Machine-learning estimates, not calculations

ML-estimated r2SCAN+rVV10 gives I41/amd YVO4(110) on P63mc ZnO(10-10) a work per unit area to separate the interface into two free surfaces of 0.93 J/m^2.

ML-estimated r2SCAN+rVV10 gives P4/mmm FePt(100) on Pbca PdS2(001) (remark: this method failed a lab check: work of separation) a work per unit area to separate the interface into two free surfaces of 1.79 J/m^2.

ML-estimated r2SCAN+rVV10 gives monoclinic ZnAs2(100) covered by CuAu-type NbIr(110) (remark: this method failed a lab check: work of separation) a work per unit area to separate the interface into two free surfaces of 2.43 J/m^2.

ML-estimated r2SCAN+rVV10 predicts that P-4m2 InGaSb2(112) [zincblende (110)] on I41/amd ZrSiO4(110) has a work per unit area to separate the interface into two free surfaces of 0.42 J/m^2.

ML-estimated r2SCAN+rVV10 gives trigonal Ti6O(10-10) covered by trigonal Ti3O(10-10) a work per unit area to separate the interface into two free surfaces of 4.95 J/m^2.

ML-estimated r2SCAN+rVV10 gives cubic ZrO2(111) covered by orthorhombic ZnCl2(100) a work per unit area to separate the interface into two free surfaces of 0.93 J/m^2.

ML-estimated r2SCAN+rVV10 gives orthorhombic Y3TaO7(010) covered by cubic ZrN(100) (remark: this method failed a lab check: work of separation) a work per unit area to separate the interface into two free surfaces of 1.17 J/m^2.

ML-estimated r2SCAN+rVV10 gives CuZn(110) on SiC(110) (zinc blende structure) (remark: this method failed its lab check) a reversible work per unit area to separate the interface into two free surfaces of 2.49 J/m^2.

ML-estimated r2SCAN+rVV10 predicts that trigonal Pd3P2S8(0001) covered by hexagonal Tm(0001) (remark: this method failed a lab check: work of separation) has a work per unit area to separate the interface into two free surfaces of 2.2 J/m^2.

ML-estimated r2SCAN+rVV10 predicts that hexagonal AlN(0001)B covered by cubic VH2(111) (remark: this method failed a lab check: work of separation) has a work per unit area to separate the interface into two free surfaces of 3.13 J/m^2.

ML-estimated r2SCAN+rVV10 gives Zr(0001) in contact with Sr-terminated SrHfO3(101) (orthorhombic perovskite type) (remark: this method failed a lab check: a work of adhesion's change between two substrates) a reversible work per unit area to separate the interface into two free surfaces of 1.58 J/m^2.

ML-estimated r2SCAN+rVV10 gives Pm-3n Mo3Ga(110) on P4mm BaTiO3(110) (remark: this method failed a lab check: work of separation) a work per unit area to separate the interface into two free surfaces of 2.11 J/m^2.

ML-estimated r2SCAN+rVV10 gives trigonal Si3N4(10-10) covered by orthorhombic CaZrO3(100) a work per unit area to separate the interface into two free surfaces of 3.66 J/m^2.

ML-estimated r2SCAN+rVV10 predicts that Ir(001) in contact with TaN(10−10) (tungsten carbide structure) (remark: this method has passed no lab check, and failed one on pairs that react) has a reversible work per unit area to separate the interface into two free surfaces of 3.15 J/m^2.

ML-estimated r2SCAN+rVV10 predicts that tetragonal Ni3P(110) covered by B35 CoSn(0001) has a work per unit area to separate the interface into two free surfaces of 3.09 J/m^2.

ML-estimated r2SCAN+rVV10 gives NiAl(110) in contact with YAlO3(010) (orthorhombic perovskite type) (remark: this method failed a lab check: a work of adhesion's change between two substrates) a reversible work per unit area to separate the interface into two free surfaces of 2.04 J/m^2.

ML-estimated r2SCAN+rVV10 predicts that tetragonal BaTe3(100) covered by tetragonal ZrH2(101) (remark: this method failed a lab check: work of separation) has a work per unit area to separate the interface into two free surfaces of 1.6 J/m^2.

ML-estimated r2SCAN+rVV10 predicts that tetragonal TbPO4(110) covered by tetragonal Ta2Si(112) (remark: this method failed a lab check: work of separation) has a work per unit area to separate the interface into two free surfaces of 1.63 J/m^2.

ML-estimated r2SCAN+rVV10 gives cubic RhSi(110) covered by orthorhombic Nb3B4(001) a work per unit area to separate the interface into two free surfaces of 4.08 J/m^2.

ML-estimated r2SCAN+rVV10 predicts that cubic SrF2(110) covered by rhombohedral KTbS2(10-14) has a work per unit area to separate the interface into two free surfaces of 0.71 J/m^2.

ML-estimated r2SCAN+rVV10 gives Pm-3m Pd3Sn(110) on P213 RhSi(110) a work per unit area to separate the interface into two free surfaces of 3.17 J/m^2.

ML-estimated r2SCAN+rVV10 gives cubic Si(110) covered by B2 TmTl(110) (remark: this method failed a lab check: work of separation) a work per unit area to separate the interface into two free surfaces of 2.45 J/m^2.

ML-estimated r2SCAN+rVV10 predicts that cubic Ca(110) covered by cubic LaCd(111) has a work per unit area to separate the interface into two free surfaces of 1.42 J/m^2.

ML-estimated r2SCAN+rVV10 gives trigonal Sb2Te(0001) covered by cubic HfN(100) a work per unit area to separate the interface into two free surfaces of 1.13 J/m^2.

ML-estimated r2SCAN+rVV10 predicts that orthorhombic SrCaSi(100) covered by cubic Fe(110) (remark: this method failed a lab check: work of separation) has a work per unit area to separate the interface into two free surfaces of 1.22 J/m^2.

ML-estimated r2SCAN+rVV10 predicts that rhombohedral RbNdSe2(10-14) covered by D019 Ti3Al(10-10) (remark: this method failed a lab check: work of separation) has a work per unit area to separate the interface into two free surfaces of 1.55 J/m^2.

ML-estimated r2SCAN+rVV10 gives rhombohedral Sb2TeSe2(0001) covered by hexagonal WS2(0001) a work per unit area to separate the interface into two free surfaces of 0.3 J/m^2.

ML-estimated r2SCAN+rVV10 gives calcium ferrite-type SrIn2O4(001) covered by tetragonal SnO2(100) a work per unit area to separate the interface into two free surfaces of 1.83 J/m^2.

ML-estimated r2SCAN+rVV10 predicts that InSe(0001) (P-6m2) covered by hexagonal Sc2O2S(0001) has a work per unit area to separate the interface into two free surfaces of 0.23 J/m^2.

ML-estimated r2SCAN+rVV10 gives P63/mmc Hf(10-10) on Fm-3m KCl(100) (remark: this method failed a lab check: work of separation) a work per unit area to separate the interface into two free surfaces of 0.56 J/m^2.

ML-estimated r2SCAN+rVV10 predicts that hexagonal PbI2(0001) covered by orthorhombic PtSi(100) (remark: this method failed a lab check: work of separation) has a work per unit area to separate the interface into two free surfaces of 0.3 J/m^2.

ML-estimated r2SCAN+rVV10 predicts that 3C-Ag(111) covered by tetragonal Zr2Ni(110) has a work per unit area to separate the interface into two free surfaces of 2.71 J/m^2.